According to ML-RPBE, a (10-14) slab of PuThN$_{2}$ [R-3m] has a ΔE_N (RPBE) of -0.5 eV.
According to ML-r2SCAN, diamond (001) with a Mg overlayer has a specific interface energy γ$_{i}$ of 3.5 J/m².
According to ML-r2SCAN, Mg6Zn5In [P2/m] has a shear modulus of 22 GPa.
According to ML-HSE06, a V$_{O}$ center in Sr$_{7}$Hf(LaO$_{3}$)$_{6}$ [R-3] (remark: further charges may be stable) has a (0/-) thermodynamic transition level above the valence band edge of 5.1 eV.
At the ML-r²SCAN+D3 level, amorphous Ge$_{32}$Si$_{9}$Se$_{59}$ (remark: a learned potential made the glass) shows a predicted gap without tail states of 1.8 eV.
According to ML-r²SCAN+U, a (100) slab of Ba$_{2}$Sr$_{8}$La$_{3}$Ce$_{4}$Ru$_{3}$O$_{30}$ [P2$_{1}$/c] has an E$_{surf}$ of 1.0 J/m².
According to ML-r²SCAN+rVV10, TiW$_{2}$O$_{8}$ [P-3m1] has a formation energy of -2.5 eV/atom.
According to ML-r2SCAN, a (010) slab of ScTaO$_{4}$ [Cmmm] has an IP of 7.4 eV.